Surrogate-model predictions

We ran surrogate HSE06 on Ag on Al's site next to Nb on La's site in rhombohedral LaAlO3 (remark: shallow levels aren't counted) and found that its transition level above valence band (+3/+2) is 0.04 eV.
We ran ML-estimated HSE06 on the O_i defect next to one Be atom in place of a host Si atom in quartz (SiO2) (P3221) (remark: shallow levels aren't counted) and found that its thermodynamic -1/-2 level above the valence band is 4.53 eV.
When the Cu interstitial and S substituting for C side by side in 4H-SiC is calculated with surrogate HSE06 (remark: shallow levels aren't counted), the energy of the +1/0 transition above the valence band top is 2.92 eV.
We ran ML-HSE06 on a complex of a Ba atom occupying a Hf site and substitutional La on the Hf sublattice in monoclinic HfO2 (P21/c) (remark: shallow levels aren't counted) and found that its 0/-1 level, VBM-referenced is 0.93 eV.
When substitutional Y on the Ge site immediately neighbouring a vacant Si site in SiGe, ordered as zinc blende (the real alloy is random) is calculated with estimated HSE06 (remark: shallow levels aren't counted), the +1/0 charge-state transition energy above the VBM is 0.07 eV.
When the first-neighbour pair formed by the Cl_P substitutional defect and the O-on-P substitution in zinc-blende InP is calculated with surrogate HSE06 (remark: shallow levels aren't counted), the +1/0 level, VBM-referenced is 1.33 eV.
We ran ML-predicted HSE06 on a Be interstitial beside K substituting for Ga in beta-Ga2O3 (remark: shallow levels aren't counted) and found that its ε(+1/0) − E_V is 0.88 eV.
We ran ML-predicted HSE06 on the 1NN complex of the Na-on-Zn substitution with Te on the O sublattice in B4 ZnO (remark: shallow levels aren't counted) and found that its thermodynamic +1/0 level above the valence band is 1.01 eV.